Estimates for ideal, clean interfaces

At the ML-r2SCAN+rVV10 level, the NbTe4(111)/YIr2(111) interface shows an ideal work of separation (W_sep) of 2.49 J m⁻².
At the ML-r2SCAN+rVV10 level, the CoAl(100)/PbO(100) interface (remark: this method failed a lab check: work of separation) shows an ideal work of separation (W_sep) of 1.45 J m⁻².
At the ML-r2SCAN+rVV10 level, the Ta(110)/BiOCl(001) interface (remark: this method failed a lab check: work of separation) shows an ideal work of separation (W_sep) of 0.84 J m⁻².
According to ML-r2SCAN+rVV10, the NdSe(100)/FeRh(100) interface has an ideal work of separation (W_sep) of 2.39 J m⁻².